Approximate values from a learned model for possibly hypothetical materials:

Formula	Space group	Case	Functional	Formation energy [eV]
intermetallic TaCu2Pd	P4/nmm	neutral vacant copper site (Vac_Cu), at the Cu-rich extreme	ML-r²SCAN	1.21
Ga2Hf3Se10Si	Pna21	neutral vacant selenium site (Vac_Se), at the Se-rich extreme	ML-r²SCAN	2.34
hafnium titanium nitride HfTi2N4	Cmcm	neutral vacant hafnium site (Vac_Hf), at the Hf-rich extreme	ML-r²SCAN	7.81
Pb3S2Se	I4/mmm	neutral vacant lead site (Vac_Pb), at the Pb-rich extreme	ML-r²SCAN	1.80
cesium tantalum indium phosphide Cs4TaIn5P8	I222	neutral vacant tantalum site (Vac_Ta), at the Ta-rich extreme	ML-r²SCAN+rVV10	4.30
cobalt rhodium oxide	Fd-3m	neutral vacant rhodium site (Vac_Rh), at the Rh-rich extreme	ML-r²SCAN	2.29
Sb5Sc6Te	C2/m	neutral vacant tellurium site (Vac_Te), at the Te-rich extreme	ML-r²SCAN+rVV10	4.14
intermetallic Ca3Ag7Al2	R-3m	neutral vacant aluminum site (Vac_Al), at the Al-rich extreme	ML-r²SCAN	1.31
scandium niobium nitride Sc2Nb4N3	P-6m2	neutral vacant scandium site (Vac_Sc), at the Sc-rich extreme	ML-r²SCAN	3.82
Cs2Se3O9(TeO3)	P31c	neutral O vacancy, O-rich	ML-r²SCAN	0.63
discandium trisulfide	Pnma	neutral vacant sulfur site (Vac_S), at the S-rich extreme	ML-r²SCAN+rVV10	3.05
potassium protactinium niobium oxide K2PaNbO6	Fm-3m	neutral vacant oxygen site (Vac_O), at the O-rich extreme	ML-r²SCAN	6.23
ZrMoSn	Pnma	neutral Mo vacancy, Mo-rich	ML-r²SCAN	1.31
intermetallic Ti2Zn5Sn	Pbam	neutral vacant tin site (Vac_Sn), at the Sn-rich extreme	ML-r²SCAN	1.97
calcium dysprosium telluride CaDy2Te4	P2/m	neutral vacant calcium site (Vac_Ca), at the Ca-rich extreme	ML-r²SCAN+rVV10	5.62
TaRu9In2	P4/mmm	neutral Ta vacancy, Ta-rich	ML-r²SCAN	3.67
scandium sodium sulfide Sc4NaS2	Cmcm	neutral vacant sodium site (Vac_Na), at the Na-rich extreme	ML-r²SCAN	0.75
SrTaO3	Pm-3m	neutral O vacancy, O-rich	ML-r²SCAN	6.42
actinium indium selenide Ac3InSe6	R3m	neutral vacant selenium site (Vac_Se), at the Se-rich extreme	ML-HSE06+D3	2.45
copper magnesium selenide CuMg2Se3	P63/mcm	neutral vacant selenium site (Vac_Se), at the Se-rich extreme	ML-r²SCAN	1.17
strontium zirconium oxide SrZr2O5	Fddd	neutral vacant oxygen site (Vac_O), at the O-rich extreme	ML-HSE06	6.32
intermetallic Sc16Co4Pd3Pt9	P4mm	neutral vacant cobalt site (Vac_Co), at the Co-rich extreme	ML-r²SCAN	0.49
Sc2O3	Ia-3	neutral Sc vacancy, Sc-rich	ML-r²SCAN	13.94
Ru3Te2	Cmcm	neutral Te vacancy, Te-rich	ML-r²SCAN	2.46
MgOSSr	Cmcm	neutral vacant oxygen site (Vac_O), at the O-rich extreme	ML-r²SCAN	6.38
LiS2Sb	R-3m	neutral vacant lithium site (Vac_Li), at the Li-rich extreme	ML-r²SCAN+rVV10	2.41
actinium aluminum copper oxide Ac6Al10Cu6O5	P-3m1	neutral vacant oxygen site (Vac_O), at the O-rich extreme	ML-r²SCAN	6.10
Ag2GeK2Se4	Fddd	neutral vacant silver site (Vac_Ag), at the Ag-rich extreme	ML-r²SCAN	0.84
intermetallic Fe2Al3Co3	P21/c	neutral vacant cobalt site (Vac_Co), at the Co-rich extreme	ML-r²SCAN	1.31
intermetallic YRhGa6	P4/mmm	neutral vacant yttrium site (Vac_Y), at the Y-rich extreme	ML-r²SCAN	2.93
CeCuSSe2Sr	Cmcm	neutral vacant selenium site (Vac_Se), at the Se-rich extreme	ML-r²SCAN+rVV10	4.11
KBaTi4Ge8O24	C2/m	neutral O vacancy, O-rich	ML-r²SCAN	3.30